Surrogate-model predictions

A nearest-neighbor pair of a hydrogen interstitial and substitutional calcium on the lanthanum sublattice in hexagonal La2O3 was studied in ML-HSE06, where its binding energy of the -2 complex equals -0.05 eV.